Estimates, from a fitted model

# ML-estimated direct bandgap [electron volts]; ML-estimated Debye characteristic temperature [K]; ML-estimated bandgap [eV]
Rb6Bi4PdS6Cl10, 2.3 158 1.54
Tl2As2SeS3, 1.7 150 1.83
Ni0.8Cr0.2MoO4, 2.8 427 2.13
Cs2AgBiBr3.38I2.62, 2.3 126 2.11
BiSeBr0.9Cl0.1, 1.6 137 1.50
Sr3La2O6, 5.2 362 4.96
SnIrP, 1.0 346 0.70
Sr4Ca2Zr3N8, 2.0 441 1.88
Co1.6Fe1.4O4, 1.9 522 1.57
Li2TePO11, 4.6 308 3.79
I0.05Hf0.95NCl, 3.6 249 3.02
CaP12, 1.7 361 1.40
Si3As3Ni, 1.0 398 0.83
HfCdCu2S4, 2.4 233 2.29
Ag1.88Tl0.12Te (P21/c), 0.59 142 0.38
Ge0.1Ba0.9S, 3.1 239 3.07